Machine-learning estimates, not calculations

MgF2(110)/MgCO3(10-14) interface by ML-r2SCAN+rVV10 → work of separation 0.52 J m⁻²
Pnnm Zr2Se(010) on I-42d CuInS2(101) by ML-r2SCAN+rVV10 (remark: this method failed a lab check: work of separation) → work of separation 2.28 J m⁻²
Ta3Al2C(100)/LiTl(110) interface by ML-r2SCAN+rVV10 → work of separation 2.19 J m⁻²
Cccm SrGa2Te4(010) on P63/mmc Zr2N2S(0001) by ML-r2SCAN+rVV10 → work of separation 0.44 J m⁻²
AuZn(110)/V3S(100) interface by ML-r2SCAN+rVV10 → work of separation 2.73 J m⁻²
TaN(10-10) (P-6m2)/orthorhombic perovskite BaTiO3(100) interface by ML-r2SCAN+rVV10 (remark: this method failed a lab check: work of separation) → work of separation 2.01 J m⁻²
KZnF3(110)/GaAs(110) interface by ML-r2SCAN+rVV10 → work of separation 0.83 J m⁻²
Pb(001) on a LiYF4(101) substrate by ML-r2SCAN+rVV10 (remark: this method failed a lab check: a work of adhesion's change between two substrates) → work of separation 0.26 J m⁻²
Gd2BiO2(101)/ZrSi2(001) interface by ML-r2SCAN+rVV10 → work of separation 1.34 J m⁻²
β-Co(100)/NbSe2(0001) interface by ML-r2SCAN+rVV10 → work of separation 1.76 J m⁻²
P4/mmm MnPt(101) on P6/mmm MgB2(10-11) by ML-r2SCAN+rVV10 → work of separation 3.11 J m⁻²
SrHg(110)/Cu3TaSe4(110) interface by ML-r2SCAN+rVV10 (remark: this method failed a lab check: work of separation) → work of separation 1.24 J m⁻²
P63/mmc Ta3AlC2(0001) on P-3m1 PdTe2(0001) by ML-r2SCAN+rVV10 → work of separation 2.65 J m⁻²
PtIn2(110)/MgSc2S4(110) interface by ML-r2SCAN+rVV10 (remark: this method failed a lab check: work of separation) → work of separation 0.77 J m⁻²
Ta5B6(010)/Cs(110) interface by ML-r2SCAN+rVV10 → work of separation 1.01 J m⁻²
Sr4As2O(001)/Ca4Bi2O(001) interface by ML-r2SCAN+rVV10 → work of separation 1.06 J m⁻²
LaPd3(100)/BiOCl(001) interface by ML-r2SCAN+rVV10 (remark: this method failed a lab check: work of separation) → work of separation 0.78 J m⁻²
TiGe2(111)/TiB(101) interface by ML-r2SCAN+rVV10 → work of separation 3.68 J m⁻²
CuSe2(010)/SrAl4O7(110) interface by ML-r2SCAN+rVV10 (remark: this method failed a lab check: work of separation) → work of separation 0.66 J m⁻²
VB2(10-11)/cubic HfO2(110) interface by ML-r2SCAN+rVV10 (remark: this method failed a lab check: work of separation) → work of separation 1.4 J m⁻²
Fm-3m LaSe(100) on Fm-3m K2SnCl6(100) by ML-r2SCAN+rVV10 (remark: this method failed a lab check: work of separation) → work of separation 0.92 J m⁻²
P21/m MoTe2(001) on P-3m1 MgAl2C2(10-11) by ML-r2SCAN+rVV10 (remark: this method failed a lab check: work of separation) → work of separation 0.76 J m⁻²
R-3m RbSmS2(0001) on P63/mmc SrIn2P2(0001) by ML-r2SCAN+rVV10 → work of separation 0.36 J m⁻²
NaH(100)/PbTe(100) interface by ML-r2SCAN+rVV10 → work of separation 0.36 J m⁻²